Estimated by a model fitted to DFT

Compound, Case, Method, Diffusion barrier [eV]
monoclinic HfO2, Ti on interstitial sites in charge state 0, ML-estimated r2SCAN, 2.67